crystal; space group; case; method; E_vac − E_VBM [eV]
Ra₅Si₂N₆(011); No. 19; from the bulk band edges; ML-hybrid DFT (HSE06); 2.09
Sr2Zn3O5; Amm2; (001) surface, from the bulk band edges; ML-DFT (r2SCAN); 4.40
PbMoOF₄(010); No. 57; from the bulk band edges; ML-r²SCAN+U; 5.95
Cd₃SiTe₅(001); No. 129; from the bulk band edges; ML-hybrid DFT (HSE06); 5.36